Estimated by a model fitted to DFT

[ML-r2SCAN+rVV10] rhombohedral Ni3Se2(10-11)/cubic BeTe(100) junction (remark: this method failed a lab check: work of separation): work per unit area to separate the interface into two free surfaces = 0.62 J/m²
[ML-r2SCAN+rVV10] hexagonal Pt2Ge(10-11)/orthorhombic ScGe(010) junction: work per unit area to separate the interface into two free surfaces = 3.16 J/m²
[ML-r2SCAN+rVV10] cubic GaP(100)/tetragonal SrTiN2(001) junction: work per unit area to separate the interface into two free surfaces = 1.34 J/m²
[ML-r2SCAN+rVV10] orthorhombic Ba3P4(110)/cubic InAs(100) junction: work per unit area to separate the interface into two free surfaces = 0.99 J/m²